Rough figures, taken from calculations and perturbed at random.

With approximate r²SCAN, the top of the highest hop in which the guest moves for the tin–vacancy pair moving on the zinc sublattice in wurtzite ZnO (#186, q = 0) is 1.1 eV.
Result for the cobalt–vacancy pair moving on the gold sublattice in fcc Au (#225), approximate r²SCAN level, activation energy of diffusion: 0.9 eV.
With approximate r²SCAN, the segregation energy per defect for the S-segregated Σ5(210) GB of Cu (5-fold cell, interstitial position 1) is -1.01 eV.
For silicon in palladium at 400 K, the segregation energy at the deepest site at the approximate r²SCAN level of theory is -1.61 eV.
The approximate HSE number for the metastable transition level below conduction band (+1/0) of a vacancy of Hf next to a vacancy of O in HfSiO4 (I41/amd) is about 5.78 eV.
For the transition level above valence band (0/-1) of a pair made of a silicon vacancy and a germanium-on-silicon substitution in quartz (SiO2) (#154) (remark: Ge_Si–v_Si(-1) may not be converged; Ge_Si–v_Si can rearrange into a lower defect), approximate HSE yields about 3.67 eV.
